Machine-learning estimates, not calculations

- rhombohedral LaAlO3, Fe-Be pair (Fe_{Al}–Be_{La}): ML-estimated HSE (remark: shallow levels aren't counted) triple acceptor level (3−/2−) below Ec 0.06 eV
- GaN, Ni-Ge pair (Ni_{Ga}–Ge_{Ga}): ML-HSE pairing energy (> 0 is attractive) for neutral defects 2.7 eV
- polar orthorhombic HfO2 (Pca2_1), interstitial As diffusion, q=+3: surrogate HSE migration barrier 2.27 eV
- ordered crystalline InGaZnO4 (P2/m), interstitial P diffusion, q=+3: ML-estimated r²SCAN migration barrier 1.69 eV
- beta-Si3N4, H-Sc pair (H_{i}–Sc_{Si}): ML-HSE pairing energy (> 0 is attractive) for Sc_{Si}^{1-} + H_{i}^{1+} -> (Sc_{Si}-H_{i})^{0} 1.23 eV
- ZnSe, interstitial C diffusion, q=0: ML-r²SCAN migration barrier 0.94 eV
- hexagonal La2O3, Sr-C pair (Sr_{La}–C_{O}): ML-predicted HSE pairing energy (> 0 is attractive) for C_{O}^{1+} + Sr_{La}^{1-} -> (C_{O}-Sr_{La})^{0} 0.37 eV
- beta-Ga2O3 (C2/m), Y-N pair (Y_{Ga}–N_{O}): ML-estimated HSE (remark: shallow levels aren't counted) transition level (2+/4+) above Ev 0.78 eV
- hexagonal BN, C-As pair (C_{N}–As_{B}): ML-estimated HSE (remark: shallow levels aren't counted) donor level (0/1+) above Ev 3.46 eV
- corundum Al2O3 (R-3c), interstitial C diffusion, q=+2: ML-estimated r²SCAN migration barrier 2.98 eV
- quartz-type GeO2, Cu-Hf pair (Cu_{i}–Hf_{Ge}): ML-estimated HSE (remark: shallow levels aren't counted) transition level (1−/1+) above Ev 4.48 eV
- CdTe, migration of the Ge_{Cd}–V_{Cd} pair, q=-2: ML-r²SCAN migration barrier 1.52 eV
- α-quartz SiO2, C-Br pair (C_{O}–Br_{O}): ML-estimated HSE pairing energy (> 0 is attractive) for Br_{O}^{1+} + C_{O}^{1-} -> (Br_{O}-C_{O})^{0} 2.69 eV
- fluorite CaF2, Ti-Hf pair (Ti_{Ca}–Hf_{Ca}): estimated HSE pairing energy (> 0 is attractive) for Hf_{Ca}^{0} + Ti_{Ca}^{0} -> (Hf_{Ca}-Ti_{Ca})^{0} 0.58 eV
- Ag (Fm-3m), Sn migration by the vacancy mechanism, fcc, on Ag's site, paired with a vacancy of Ag: estimated r²SCAN migration barrier 0.62 eV
- 2H-WSe2 (P6_3/mmc), Si-P pair (Si_{W}–P_{Se}): ML-estimated HSE pairing energy (> 0 is attractive) for P_{Se}^{1-} + Si_{W}^{1-} -> (P_{Se}-Si_{W})^{2-} -0.42 eV
- baddeleyite (ZrO2), Li-I pair (Li_{i}–I_{O}): estimated HSE pairing energy (> 0 is attractive) for neutral defects 0.96 eV
- Si, Li-Sb pair (Li_{i}–Sb_{Si}): ML-estimated HSE pairing energy (> 0 is attractive) for neutral defects -0.1 eV
- AlN, Y-I pair (Y_{Al}–I_{N}): estimated HSE pairing energy (> 0 is attractive) for neutral defects 0.4 eV
- ceria (CeO2) (Fm-3m), Li-Cd pair (Li_{Ce}–Cd_{Ce}): ML-HSE (remark: shallow levels aren't counted) acceptor level (1−/0) above Ev 0.99 eV
- diamond (C), Cu-P pair (Cu_{i}–P_{C}): estimated HSE pairing energy (> 0 is attractive) for P_{C}^{1+} + Cu_{i}^{1-} -> (P_{C}-Cu_{i})^{0} 2.01 eV
- ZrSiO4 (I41/amd), Ag on Zr's site next to P on Si's site: ML-estimated HSE pairing energy (> 0 is attractive) for Ag_{Zr}^{1-} + P_{Si}^{1+} -> (Ag_{Zr}-P_{Si})^{0} 0.64 eV
- zinc-blende SiGe (F-43m), S on Si's site next to a vacancy of Ge, an ordered alloy: ML-predicted HSE pairing energy (> 0 is attractive) for S_{Si}^{0} + V_{Ge}^{1-} -> (S_{Si}-V_{Ge})^{1-} 2.53 eV
- Si2N2O (Cmc21), interstitial Ni next to interstitial Ni: surrogate HSE pairing energy (> 0 is attractive) for Ni_{i}^{1-} + Ni_{i}^{1-} -> (Ni_{i}-Ni_{i})^{2-} 0.72 eV
- AlAs, F-Cl pair (F_{i}–Cl_{As}): ML-estimated HSE (remark: shallow levels aren't counted) transition level (1−/1+) above Ev 1.81 eV
- α-SnO (P4/nmm), Li-Cu pair (Li_{i}–Cu_{i}): surrogate HSE pairing energy (> 0 is attractive) for Cu_{i}^{1+} + Li_{i}^{1+} -> (Cu_{i}-Li_{i})^{2+} -0.02 eV
- ordered Hf0.5Zr0.5O2 (Pc), Si-Se pair (Si_{Hf}–Se_{O}), long-range-ordered alloy: ML-estimated HSE pairing energy (> 0 is attractive) for Se_{O}^{6+} + Si_{Hf}^{0} -> (Se_{O}-Si_{Hf})^{6+} 2.94 eV
- cubic Y2O3 (Ia-3), C on O's site next to Lu on Y's site: ML-HSE (remark: shallow levels aren't counted) transition level (4+/6+) below Ec 3.52 eV
- bulk 2H-WS2 (P6_3/mmc), interstitial I diffusion, q=+1: estimated r²SCAN migration barrier 0.89 eV
- cuprite Cu2O (Pn-3m), interstitial Be diffusion, q=+2: ML-estimated r²SCAN migration barrier 0.5 eV
- BeO (P63mc), Ti migration by the vacancy mechanism, wurtzite, on Be's site, paired with a vacancy of Be, charge -2: surrogate r²SCAN migration barrier 2.28 eV
- HfSiO4 (I4_1/amd), Mg-B pair (Mg_{Si}–B_{Si}): surrogate HSE (remark: shallow levels aren't counted) acceptor level (1−/0) above Ev 1.41 eV